compound	symmetry	theory	estimated band gap [eV]
CaOs2Ge2	#139	ML-DFT (r2SCAN)	0.00
I4GaGe	#26	ML-DFT (r2SCAN)	2.21